Estimates for ideal, clean interfaces

At the estimated r2SCAN+rVV10 level, the tetragonal Mo5Si3(100)/monoclinic Sc2Si2O7(010) interface (remark: this method failed a lab check: work of separation) shows a work of separation of 1.9 J/m². According to estimated r2SCAN+rVV10, the α-Pt2Si(101)/tetragonal CdZnTe2(100) [zincblende (110)] interface (remark: this method failed a lab check: work of separation) has a work of separation of 1 J/m². According to estimated r2SCAN+rVV10, the cubic LiCl(100)/cubic CdS(110) interface has a work of separation of 0.3 J/m². According to estimated r2SCAN+rVV10, the cubic NbC(100)/orthorhombic Co2Si(001) interface has a work of separation of 2.9 J/m². According to estimated r2SCAN+rVV10, the bcc Na(100)/cubic Co2MnGa(110) interface has a work of separation of 1.3 J/m². According to estimated r2SCAN+rVV10, a film of Cr(110) on BaF2(110) (remark: this method failed a lab check: a work of adhesion's change between two substrates) has a work of separation of 0.6 J/m². At the estimated r2SCAN+rVV10 level, Fm-3m Au(100) on I-4 Zr3Te(110) shows a work of separation of 4.2 J/m². At the estimated r2SCAN+rVV10 level, I4/mcm Mo5Si3(110) on Pm-3m ScF3(110) (remark: this method failed a lab check: work of separation) shows a work of separation of 0.8 J/m². At the estimated r2SCAN+rVV10 level, the tetragonal MnIr(101)/triclinic HfZrO4(110) [baddeleyite (110)] interface (remark: this method failed a lab check: work of separation) shows a work of separation of 1.7 J/m². At the estimated r2SCAN+rVV10 level, the hexagonal NiSb(0001)/fcc Al(100) interface shows a work of separation of 3.1 J/m². At the estimated r2SCAN+rVV10 level, the cubic NaCl(110)/spinel ZnCr2O4(100) interface shows a work of separation of 0.9 J/m². According to estimated r2SCAN+rVV10, the hexagonal Co(10-11)/hexagonal Zr(0001) interface has a work of separation of 4.5 J/m². According to estimated r2SCAN+rVV10, P42/mnm V8N(100) on Cmcm YGe3(010) has a work of separation of 4.3 J/m². According to estimated r2SCAN+rVV10, Cmcm TaB(010) on R-3m Bi4Se3(0001) has a work of separation of 2.7 J/m². At the estimated r2SCAN+rVV10 level, the cubic Na2S(111)/trigonal CaMg2Bi2(0001) interface shows a work of separation of 1 J/m². At the estimated r2SCAN+rVV10 level, the cubic Lu2Ti2O7(110)/cubic CdS(110) interface shows a work of separation of 0.5 J/m².